| Formula | Symmetry | Functional | Remark | Result |
|---|---|---|---|---|
| TiPt₂Ir | #63 | ML-r2SCAN | - | cell volume per atom 15 Å3/atom |
| Ba₂FeSi | #160 | ML-r2SCAN+rVV10 | - | absorptive part of the interband relative permittivity at 3 eV 6.7 |
| CsLiCeS₃ | #11 | ML-r2SCAN+rVV10 shifted to the HSE06 gap | - | estimated absorption threshold measured from the band-gap energy 0.16 eV |
| Hf₃AlN(021) on a CdZnTe₂(112) [zincblende (110)] substrate | - | ML-r2SCAN+rVV10 with HSE06 band edges | this method failed a lab check | p-type Schottky barrier 1.2 eV |
| RhSiS3 | P21/m | ML-r2SCAN+rVV10 | - | fraction of daylight transmitted by a 10-nm-thick film 42 % |
| LaYB₁₂ | #123 | ML-r2SCAN | - | reflectivity at 550 nm 17 % |
| SrCuAg₂Sn₂ | #12 | ML-r2SCAN | - | lowest principal unscreened plasma frequency 3.6 eV |
| LuCu₂Ga | #194 | ML-r2SCAN | - | lowest principal unscreened plasma frequency 4.0 eV |
| YCd₄GaAg₂O₈ | #7 | ML-r2SCAN with spin–orbit coupling | - | VB spin splitting 1.8 meV |
| BaAuSF | #67 | ML-r2SCAN shifted to the HSE06 gap | - | 589 nm birefringence 0.3 |
| Y₆Pd₅Sn | #65 | ML-r2SCAN | - | lowest principal unscreened plasma frequency 3.6 eV |
| Cs₄MgS₃ | #68 | ML-r2SCAN with spin–orbit coupling | - | VB spin splitting 0.0 meV |
| Ca3Zn3Sn3Ge19S34 | Ama2 | ML-r2SCAN | - | energy difference between the first and second conduction bands 0.0 eV |
| RhCuSb4 | P2/m | ML-r2SCAN | - | 13 component of the elastic stiffness tensor in Voigt notation 59 GPa |
| Sr₄Ti₁₄Mn₇Al₃In₈ | #123 | ML-r2SCAN | - | absorptive part of the interband relative permittivity at 2 eV 19 |
| K₃Np₂PuTe₆ | #12 | ML-r2SCAN+rVV10 shifted to the HSE06 gap | - | ideal PCE at 0.5 μm absorber thickness (direct transitions only) 24 % |
| Fe₅Rh₄Ge | #12 | ML-r2SCAN | - | 12 component of the elastic stiffness tensor in Voigt notation 162 GPa |
| Rb₁₅Li₃Ag₂O₁₀ | #9 | ML-r2SCAN | - | 12 component of the elastic stiffness tensor in Voigt notation 19 GPa |
| Ba₃Sb₂P | #189 | ML-r2SCAN+rVV10 | - | zero-point energy 20 meV per atom |
| CaBiTiO₅ | #14 | ML-r2SCAN | - | N(E_F) 0.12 per eV per atom |
| amorphous Si87Al13 oxynitride with 62% N | - | ML-r2SCAN+rVV10 | a learned potential made the glass | avg. CN of cations 4.0 |
| Pt₂AgZn₃ | #123 | ML-r2SCAN | - | solar-weighted absorptance of an optically thick sample 29 % |
| Nb₃V₁₈Mo₁₀W₅ | #71 | ML-r2SCAN | - | cell volume per atom 15 Å3/atom |
| SrCd₂O₃ | #71 | ML-r2SCAN with spin–orbit coupling | - | conduction-band spin splitting 0 meV |